Surrogate-model predictions

estimated r2SCAN+rVV10 gives Pm-3m BaMoO3(110) on Pcca BiGaO3(001) (remark: this method failed a lab check: work of separation) a work of separation of 1.2 J/m².

estimated r2SCAN+rVV10 gives Fm-3m Cu(110) on Pnnm CrB4(100) a work of separation of 3.7 J/m².

estimated r2SCAN+rVV10 predicts that Pm-3m LaPd3(100) on P63/mcm Zr5Al3C(10-10) has a work of separation of 3.9 J/m².

estimated r2SCAN+rVV10 predicts that Pnma Co2Si(001) on Im-3m Nb(100) has a work of separation of 4.4 J/m².

estimated r2SCAN+rVV10 gives Fddd TiGe2(111) on Pm-3m TlCl(110) (remark: this method failed a lab check: work of separation) a work of separation of 0.4 J/m².